Surrogate-model predictions for possibly hypothetical materials (not simulated directly).

[ML-HSE06] Sn3Nb2S8 (Pbam): predicted band gap = 0.5 eV
[ML-r2SCAN+rVV10 with HSE06 band edges] tetragonal CuAu (101)/cubic Li3Sb (100) (remark: this method failed a lab check): electron barrier height = 0.9 eV
[ML-RPBE] Co2Na2O10Ti3 (I4/mmm), (1 0 1) surface: hydrogen adsorption energy calculated with the RPBE functional = -0.9 eV
[ML-r2SCAN with HSE06 band edges] ZrBi/6H-SiC (000-1) metal-semiconductor junction (remark: this method failed a lab check): electron barrier height = 1.2 eV